Estimates for ideal, clean interfaces

Compound, Theory, Remark, Work of separation [J/m²]
I4_1/amd Sn(110) deposited on I4_1/amd YSi2(001), surrogate r2SCAN+rVV10, -, 1.48
Pnma PdGe(101) on F-43m CuI(111)A, surrogate r2SCAN+rVV10, this method failed a lab check: work of separation, 0.85